Surrogate-model predictions

{"formula": "4H-SiC", "case": "Cr_i interstitial beside interstitial Cr", "xc": "ML-predicted HSE06", "association energy for Cr_i(+1) + Cr_i(+2) → Cr_i–Cr_i(+3) [eV]": -0.08}
{"formula": "m-HfO2", "case": "H interstitial with Si at a site normally held by O as its nearest neighbour", "xc": "ML-predicted HSE06", "binding energy of the pair in charge state +7 [eV]": -1.27}